Machine-learning estimates, not calculations

crystal & symmetry & case & theory & remark & result \\
\hline
corundum Al$_{2}$O$_{3}$ & R$\bar{3}$c & diffusion of the Mn$_\text{Al}$-v$_\text{Al}$ complex, -4 charge state & surrogate HSE06 hybrid DFT & - & migration barrier 2.38 eV \\
bixbyite In$_{2}$O$_{3}$ & Ia$\bar{3}$ & O-C pair (O$_\text{i}$–C$_\text{O}$) & ML-estimated HSE06 hybrid DFT & - & E$_{bind}$ for C$_\text{O}^{5+}$ + O$_\text{i}^{0}$ -> (C$_\text{O}$–O$_\text{i}$)$^{5+}$ (positive = bound) 2.35 eV \\
rock-salt MgO & Fm$\bar{3}$m & Cl interstitial migration, +3 charge state & estimated r2SCAN meta-GGA & - & migration barrier 1.43 eV \\
zinc-blende AsGa & F$\bar{4}$3m & Fe-Mo pair (Fe$_\text{i}$–Mo$_\text{Ga}$) & estimated HSE06 hybrid DFT & - & E$_{bind}$ for Fermi level at the valence band maximum (positive = bound) -0.36 eV \\
ordered Hf$_{0.5}$Zr$_{0.5}$O$_{2}$ & Pc & Hf-S pair (Hf$_\text{i}$–S$_\text{O}$), modeled as an ordered alloy & ML-predicted HSE06 hybrid DFT & shallow levels aren't counted & (8+/6+) charge transition level above the VBM 0.91 eV \\
zinc-blende TeZn & F$\bar{4}$3m & diffusion of the Fe$_\text{Zn}$-v$_\text{Zn}$ complex, neutral & estimated HSE06 hybrid DFT & - & migration barrier 1.43 eV \\
CuAu-I ordered In$_{0.5}$Ga$_{0.5}$As & - & La-C pair (La$_\text{Ga}$–C$_\text{As}$), modeled as an ordered alloy & ML-HSE06 hybrid DFT & - & E$_{bind}$ for Fermi level at the conduction band minimum (positive = bound) 0.39 eV \\
zinc-blende AsB & - & F-Ag pair (F$_\text{As}$–Ag$_\text{B}$) & ML-estimated HSE06 hybrid DFT & - & E$_{bind}$ for Ag$_\text{B}^{2-}$ + F$_\text{As}^{0}$ -> (Ag$_\text{B}$–F$_\text{As}$)$^{2-}$ (positive = bound) 2.36 eV \\
4H-CSi & - & Be-Al pair (Be$_\text{i}$–Al$_\text{C}$) & ML-predicted HSE06 hybrid DFT & - & E$_{bind}$ for neutral defects (positive = bound) 1.64 eV \\
wurtzite GaN & - & vacancy-Si pair (v$_\text{N}$–Si$_\text{Ga}$) & surrogate HSE06 hybrid DFT & - & E$_{bind}$ for neutral defects (positive = bound) 0.3 eV \\
rhombohedral AlLaO$_{3}$ & - & P-Ga pair (P$_\text{Al}$–Ga$_\text{La}$) & ML-predicted HSE06 hybrid DFT & - & E$_{bind}$ for Fermi level in the middle of the gap (positive = bound) 0.4 eV \\
YF3 & Pnma & Ta migration by the interstitial mechanism, orthorhombic, charge +1 & surrogate r2SCAN meta-GGA & - & migration barrier 1.33 eV \\
antiferrodistortive O$_{3}$SrTi & - & pair made of the vanadium interstitial and a Li dopant on a Sr site & surrogate HSE06 hybrid DFT & shallow levels aren't counted & (+/0) charge transition level below the CBM 0.5 eV \\
diamond-cubic Ge & Fd-3m & Zn on Ge's site next to Zn on Ge's site & ML-HSE06 hybrid DFT & - & E$_{bind}$ for Zn$_\text{Ge}^{2-}$ + Zn$_\text{Ge}^{2-}$ + 3 h⁺ -> (Zn$_\text{Ge}$–Zn$_\text{Ge}$)$^{-}$ (positive = bound) -0.11 eV \\
wurtzite AlN & P63mc & In on Al's site next to Zr on Al's site & ML-predicted HSE06 hybrid DFT & - & E$_{bind}$ for neutral defects (positive = bound) 0.08 eV \\
ferroelectric orthorhombic HfO$_{2}$ & - & Fe-N pair (Fe$_\text{i}$–N$_\text{O}$) & surrogate HSE06 hybrid DFT & - & E$_{bind}$ for N$_\text{O}^{4+}$ + Fe$_\text{i}^{3+}$ -> (N$_\text{O}$–Fe$_\text{i}$)$^{7+}$ (positive = bound) -1.34 eV \\
β-N$_{4}$Si$_{3}$ & - & pair made of the vanadium interstitial and an O dopant on a N site & estimated HSE06 hybrid DFT & - & E$_{bind}$ for O$_\text{N}^{-}$ + vanadium$_\text{i}^{-}$ -> (O$_\text{N}$–vanadium$_\text{i}$)$^{2-}$ (positive = bound) 2.08 eV \\
monoclinic Ga$_{2}$O$_{3}$ & - & S-Mo pair (S$_\text{O}$–Mo$_\text{Ga}$) & ML-HSE06 hybrid DFT & shallow levels aren't counted & (5+/3+) charge transition level above the VBM 0.88 eV \\
hafnon (HfO$_{4}$Si) & - & Y-Nb pair (Y$_\text{Hf}$–Nb$_\text{Si}$) & ML-predicted HSE06 hybrid DFT & - & E$_{bind}$ for Fermi level at the conduction band minimum (positive = bound) -0.25 eV \\
sinoite (N$_{2}$OSi$_{2}$) & - & Ta-Re pair (Ta$_\text{Si}$–Re$_\text{Si}$) & ML-predicted HSE06 hybrid DFT & shallow levels aren't counted & (-/2-) charge transition level above the VBM 5.44 eV \\
hexagonal La$_{2}$O$_{3}$ & P$\bar{3}$m1 & Pd interstitial migration, neutral & ML-HSE06 hybrid DFT & - & migration barrier 0.69 eV \\
2H-S$_{2}$W & - & Zr-Si pair (Zr$_\text{W}$–Si$_\text{W}$) & ML-estimated HSE06 hybrid DFT & - & E$_{bind}$ for Si$_\text{W}^{-}$ + Zr$_\text{W}^{-}$ -> (Si$_\text{W}$–Zr$_\text{W}$)$^{2-}$ (positive = bound) 0.15 eV \\
zinc-blende SeZn & F$\bar{4}$3m & Re interstitial migration, +1 charge state & ML-predicted r2SCAN meta-GGA & - & migration barrier 1.11 eV \\
rutile SnO2 & P42/mnm & Zn on Sn's site next to interstitial Ni & estimated HSE06 hybrid DFT & shallow levels aren't counted & (+/0) charge transition level below the CBM 1.74 eV \\
rutile GeO$_{2}$ & P4$_{2}$/mnm & diffusion of the S$_\text{O}$-v$_\text{O}$ complex, neutral & estimated r2SCAN meta-GGA & - & migration barrier 3.66 eV \\
wurtzite BeO & P6$_{3}$mc & As interstitial migration, -1 charge state & ML-predicted HSE06 hybrid DFT & - & migration barrier 1.34 eV \\
O$_{4}$SiZr & I4$_{1}$/amd & pair made of the vanadium interstitial and a K dopant on a Si site & estimated HSE06 hybrid DFT & shallow levels aren't counted & (2+/+) charge transition level below the CBM 4.95 eV \\
monoclinic ZrO2 & P21/c & Ag on Zr's site next to Ca on Zr's site & surrogate HSE06 hybrid DFT & - & E$_{bind}$ for Ag$_\text{Zr}^{-}$ + Ca$_\text{Zr}^{0}$ -> (Ag$_\text{Zr}$–Ca$_\text{Zr}$)$^{-}$ (positive = bound) 1.02 eV \\
diamond cubic Si & Fd-3m & interstitial Mn next to interstitial Mn & estimated HSE06 hybrid DFT & - & E$_{bind}$ for Mn$_\text{i}^{0}$ + Mn$_\text{i}^{+}$ -> (Mn$_\text{i}$–Mn$_\text{i}$)$^{+}$ (positive = bound) 1.04 eV \\
fluorite-type CaF$_{2}$ & Fm$\bar{3}$m & Au interstitial migration, -1 charge state & surrogate r2SCAN meta-GGA & - & migration barrier 1.08 eV \\
zinc-blende CdTe & F-43m & Br on Te's site next to Cl on Te's site & estimated HSE06 hybrid DFT & - & E$_{bind}$ for Br$_\text{Te}^{+}$ + Cl$_\text{Te}^{+}$ + 2 e⁻ -> (Br$_\text{Te}$–Cl$_\text{Te}$)$^{0}$ (positive = bound) 0.1 eV \\
ZB InP & - & O-Cl pair (O$_\text{i}$–Cl$_\text{i}$) & ML-HSE06 hybrid DFT & shallow levels aren't counted & (+/-) charge transition level below the CBM 0.49 eV \\